compound & space group & theory & predicted ∂E$_g$/∂(ln V) [eV] \\
\hline
CuAlP$_2$S$_6$ & P2$_1$, No. 4 & ML-r2SCAN+rVV10 & -0.23 \\
Cs$_2$CoSn$_3$Te$_2$F$_5$ & C2/m, No. 12 & ML-r2SCAN+rVV10 & 1.03 \\
ZnO(HSO4)(SO4) & P21/c & ML-r2SCAN+U+rVV10 & -0.09 \\
BaLa$_2$Si$_2$O$_7$H$_2$ & P$\bar{1}$, No. 2 & ML-r2SCAN & -3.13 \\
As$_2$MoO$_6$ & C2/m, No. 12 & ML-r2SCAN+U & 1.02 \\
C$_9$H$_6$N$_{12}$S$_4$Mg$_4$ & R3m, No. 160 & ML-r2SCAN+rVV10 & 0.64 \\
HgBeS$_2$ & I$\bar{4}$2d, No. 122 & ML-r2SCAN & -2.76 \\
Zn$_2$Sb$_2$Se$_6$ & C2/m, No. 12 & ML-r2SCAN+rVV10 & 1.66 \\
Y$_2$NiS$_4$ & P2$_1$/m, No. 11 & ML-r2SCAN & 2.95 \\
TaVS4 & Cm & ML-r2SCAN+rVV10 & 1.66 \\
MgNi4O5 & Immm & ML-r2SCAN+U & -1.89 \\
C$_{10}$H$_{16}$MnO$_9$Se & P2$_1$, No. 4 & ML-r2SCAN+rVV10 & 2.99 \\
Os(FH$_3$)$_4$(FO)Cl$_3$ & I4mm, No. 107 & ML-r2SCAN+rVV10 & 0.13 \\
C12H12N4O3 & P-1 & ML-r2SCAN+rVV10 & 1.06 \\
CaMg$_2$WN$_4$ & I$\bar{4}$2m, No. 121 & ML-r2SCAN & -2.26 \\
EuAg(CO$_3$)$_2$ & C2/c, No. 15 & ML-r2SCAN & -1.44 \\